ML estimates for possibly hypothetical materials:

amorphous Nb63La30Ti7 oxide by ML-r2SCAN+rVV10 (remark: a learned potential made the glass) → formation energy -3.2 eV/atom